Throughout this document, values are a machine-learned model's estimates of what the named functional would produce, not calculations or measurements. Some random noise has been added.

Using ML-HSE06, we find that the pair binding energy (neutral charge states, negative if unbound) for one W atom in an interstitial position and the W interstitial in adjacent positions in the SiGe lattice is 1.1 eV.
For interstitial F at an interface site in the Ti2Ga3/Si(111) stack (remark: an idealized interface), the ML-r2SCAN segregation energy per atom (most stable interface position minus a position inside the semiconductor) is -1.8 eV.
For a layer of Au(111) on a substrate of rock salt-type TiN(001) with Zr at 11.2 atoms per nm² sandwiched between them (remark: not checked against measurements), the relaxed separation energy per unit area expected from ML-r2SCAN is 2.77 J/m².
The predicted work of adhesion (energy per area to part the interface into relaxed surfaces, leaving the impurity where the energy is lower) for the Au(001)/rutile-type GeO2(100) boundary decorated with O at 13.2 atoms per nm² (remark: this method failed a lab check: a work of adhesion's change between two substrates), using ML-r2SCAN+rVV10, is 0.24 J/m².
The total binding energy for a complex of one vacancy and four In on adjoining lattice sites in germanium (remark: all defects neutral), according to ML-HSE06, is about 4.4 eV.
The ML-HSE06 value of the neutral-pair binding energy for O on the Si sublattice directly beside an extra vanadium atom between lattice sites in SiGe (F-43m) is about 2.80 eV.
The ML-HSE06 number for the pairwise binding energy of Na on the Si sublattice with one Cl atom in place of a host Si atom as its nearest neighbour in Si (remark: all defects neutral) is 3.5 eV.
If you need the neutral complex binding energy for the Mo_Zn substitutional defect paired with C on the Zn sublattice at nearest-neighbour distance in ZnO (P63mc), ML-HSE06 gives 1.09 eV.
